Surrogate-model predictions

Q: What does estimated r2SCAN give for the interstitial O atom with charge +2 in Si3N4 (β-phase)?
A: The energy barrier for diffusion (excluding formation) is 1.29 eV.

Task: estimate the ML-HSE06 result for Al on Mo's site next to O on S's site in 2H-MoS2 in P63/mmc.
Answer: association energy for Al_Mo(-2) + O_S(0) → Al_Mo–O_S(-2) 0.35 eV

Q: What does estimated HSE06 give for the nearest-neighbour configuration of Se substituting for O and one Zn atom in place of a host Mg atom in MgO in Fm-3m?
A: The complex binding energy with E_F at the valence band's top is -0.12 eV.

Q: What does ML-predicted r2SCAN give for N-site Zn with an adjacent N vacancy in TiN in Fm-3m (rock-salt)?
A: The migration barrier is 3.45 eV.

Task: estimate the estimated HSE06 result for interstitially diffusing As with charge +1 in SnO2 (rutile).
Answer: migration energy 0.77 eV

Task: estimate the ML-predicted HSE06 result for the Al_Zr-Li_i pair in monoclinic ZrO2.
Answer: association energy for Al_Zr(-1) + Li_i(+1) → Al_Zr–Li_i(0) 1 eV

Q: What does estimated HSE06 give for the Ge_Ga substitutional defect in the first coordination shell of an extra Co atom between lattice sites in hexagonal GaN?
A: The neutral-state association energy is -0.36 eV.

Q: What does ML-HSE06 give for a complex of substitutional Al on the Ti sublattice and Zn replacing a Sr atom in tetragonal SrTiO3 in I4/mcm (remark: shallow levels aren't counted)?
A: The energy of the +1/-1 transition above the valence band top is 0.5 eV.